Calculated results with some random noise added

Task: estimate the approximate HSE06 result for the complex formed by a silicon-site vacancy and fluorine substituting for oxygen in sinoite (disilicon dinitride oxide) (remark: F_O–v_Si(-3) may not be converged).
Answer: ε(3-/2-) − Ev 3.69 eV

Q: What does approximate HSE06 give for the complex formed by a hafnium-site vacancy and tin substituting for hafnium in baddeleyite-type hafnia (remark: the host may rearrange around Sn_Hf–v_Hf(-2); Sn_Hf–v_Hf(-4) may not be converged; Sn_Hf–v_Hf can rearrange into a lower defect)?
A: The ε(4-/2-) − Ev is 2.29 eV.